Surrogate-model predictions

{"compound": "4H-SiC", "space_group": "P63mc", "system": "substitutional sulfur on the carbon sublattice next to substitutional tin on the carbon sublattice", "method": "ML-HSE06", "remark": "shallow levels aren't counted", "energy of the +1/0 transition above the valence band top [eV]": 2.68}
{"compound": "β-Si3N4", "space_group": "P63/m", "system": "Hf on the Si sublattice as a nearest neighbour of the Cr_i defect", "method": "estimated HSE06", "remark": "shallow levels aren't counted", "(-1/-2) level measured from the valence band maximum [eV]": 4.94}
{"compound": "bixbyite Y2O3", "system": "Te_O substitution beside fluorine at an oxygen site", "method": "ML-predicted HSE06", "remark": "shallow levels aren't counted", "ε(+5/+3) referenced to the valence band edge [eV]": 0.43}
{"compound": "wurtzite GaN", "space_group": "P63mc", "system": "interstitial Li atom immediately neighbouring one Na atom in place of a host Ga atom", "method": "surrogate HSE06", "remark": "shallow levels aren't counted", "energy of the +1/0 transition above the valence band top [eV]": 0.21}
{"compound": "monoclinic HfO2", "system": "Br_O-Ca_Hf complex", "method": "ML-HSE06", "remark": "shallow levels aren't counted", "transition level above valence band (+3/+1) [eV]": 0.61}
{"compound": "h-BN", "system": "nearest-neighbour configuration of the Nb_B substitutional defect and C substituting for N", "method": "ML-estimated HSE06", "remark": "shallow levels aren't counted", "location of ε(0/-1) above the valence band edge [eV]": 4.14}
{"compound": "diamond cubic Si", "system": "complex formed by substitutional N and vanadium at an interstitial site", "method": "estimated HSE", "remark": "shallow levels aren't counted", "E(0/+1) - E_VBM [eV]": 0.54}
{"compound": "rutile SnO2", "space_group": "P42/mnm", "system": "Ba_Sn-N_i pair", "method": "estimated HSE06", "remark": "shallow levels aren't counted", "ε(0/-1) above the valence band maximum [eV]": 2.24}
{"compound": "alpha-Al2O3", "system": "nearest-neighbor pair of a Cu_i interstitial and a Se_O substitution", "method": "estimated HSE06", "remark": "shallow levels aren't counted", "ε(+4/+3) − E_V [eV]": 0.51}
{"compound": "Hf0.5Zr0.5O2 in hafnia's polar orthorhombic form, with Hf and Zr in alternate (001) planes", "system": "F_O-I_O pair", "method": "ML-estimated HSE06", "remark": "shallow levels aren't counted", "+2/0 charge-state transition energy above the VBM [eV]": 4.65}
{"compound": "zinc-blende SiGe", "space_group": "F-43m", "system": "P on Si's site next to interstitial Cr, an ordered alloy", "method": "estimated HSE06", "remark": "shallow levels aren't counted", "+2/+1 ionization level above the VBM [eV]": 0.36}
{"compound": "α-quartz SiO2", "space_group": "P3221", "system": "Mg_Si substitutional defect adjacent to a single O interstitial", "method": "estimated HSE06", "remark": "shallow levels aren't counted", "E(+1/0) − E_VBM [eV]": 1.37}